ML estimates for real and hypothetical materials (not first-principles results).

With ML-DFT-r2SCAN, we obtain for Ba3As3RuW2O18 (Pbcn) an energy separation to the next conduction band of the same spin of 0.0 eV.

With ML-r2SCANh, we obtain for Hf3Ti4GeO16 (C2/m, monoclinic) a bandgap calculated with spin–orbit coupling (SOC) of 4.0 eV.

Calculations on CaP3 (C2/m, monoclinic) with ML-DFT-r2SCAN yield a conduction-band polaron mass of 0.5 mₑ.

Calculations on La3Ga11 (Immm, orthorhombic) with ML-DFT-r2SCAN yield a mean imaginary part of the interband dielectric function from 800 to 2500 nm of 61.

With ML-DFT-r2SCAN, we obtain for Ca2Hg3Sn5 (Pnma, orthorhombic) (remark: probably metallic, and in good metals electrons carry most of the heat) a κ_min of 0.35 W/(m·K).

With ML-DFT-r2SCAN, we obtain for Cu3PS3 (Cmme, orthorhombic) a r2SCAN band gap without spin-orbit coupling of 1.1 eV.

Calculations on CaCdAsH (R-3m) with ML-r2SCAN with spin–orbit coupling yield a linear spin-splitting coefficient of the conduction band of 0.000 eV Å.

Calculations on the (310) facet of BeV2O6 (Pbcn, orthorhombic) with ML-DFT-r2SCAN yield an E − E_VBM of occupied surface states of 0.47 eV.

With ML-DFT-r2SCAN, we obtain for SrCu2Sc4 (I41/a, tetragonal) a θD (from mean phonon frequency) of 277 K.

Calculations on CuBiO(AsO4) (P-1, triclinic) with ML-r2SCAN shifted to the HSE06 gap yield a n(0) of 2.0.

With ML-DFT-r2SCAN, we obtain for Al7AuGe2 (I4/mmm, tetragonal) an imaginary part of the interband dielectric function at 1.25 eV of 22.

With ML-DFT-r2SCAN, we obtain for V2Pt3 (I4/mmm, tetragonal) a min. plasma freq. of 2.6 eV.

Calculations on a hexagonal MoSe2 (0001)/orthorhombic YAlO3 (100) junction, fit 2 with ML-r2SCAN+rVV10 with HSE06 band edges yield a conduction-band offset (MoSe2 minus YAlO3) of -3.5 eV.

With ML-DFT-r2SCAN, we obtain for Y9Mg9Zn11Cu3Sn3Pt3 (I4mm) a reflectance at a wavelength of 650 nm of 58 %.

With ML-r2SCAN with spin–orbit coupling, we obtain for CsCeH5 (P21/c) a linear spin-splitting coefficient of the conduction band of 0.000 eV Å.

With ML-DFT-r2SCAN, we obtain for Sc2InSi (P21/m, monoclinic) a cohesive energy per atom of 4.4 eV atom⁻¹.

With ML-r2SCAN+U, we obtain for La2SeSO8 (P21, monoclinic) an average speed of sound of 2.8 km/s.

Calculations on tetragonal CaGeN2 (110)/trigonal Ba5Nb4O15 (0001) with ML-r2SCAN+rVV10 yield a minimum atom–atom distance between film and substrate of 2.1 Å.

With ML-DFT-r2SCAN, we obtain for HgGe(PO4)2 (C2/m, monoclinic) an estimated lowest direct energy gap with spin–orbit effects of 3.6 eV.

Calculations on La2Zn3Al4P2 (Cmmm) with ML-DFT-r2SCAN (remark: probably metallic, and in good metals electrons carry most of the heat) yield a κ_min of 0.9 W/(m·K).

With ML-r2SCAN+rVV10, we obtain for a-TeH (atomic ratio Te:H = 69:31, ρ = 1.964 g/cm³) (remark: a learned potential made the glass; the potential biases the coordination) an average atomic coordination of 3.

Calculations on CuAu (101) on ZrO2 (110) (polar orthorhombic hafnia type) with ML-r2SCAN+rVV10 (remark: this method failed a lab check) yield a work of adhesion (capped at twice the metal surface energy) of 1.2 J/m².

With ML-DFT-r2SCAN, we obtain for Y8RhCr5 (I-4, tetragonal) a maximum ρλ over the transport axes of 66 ×10⁻¹⁶ Ω m².

With ML-r2SCAN+rVV10, we obtain for a-Lu–Zr–Hf–O (15.4 at.% Lu, 12.6 at.% Zr, 7.9 at.% Hf and 64.1 at.% O) (remark: a learned potential made the glass) an average cation coordination number of 6.3.